ML-r²SCAN predicts that the Ca-Zn-Au compound Ca$_{3}$ZnAu$_{4}$ [P4/mmm, No. 123] has an elastic constant (C66) of 25.1 GPa.

ML-r²SCAN predicts that TiTa5C6 [C2/m] has an elastic constant (C66) of 220.5 GPa.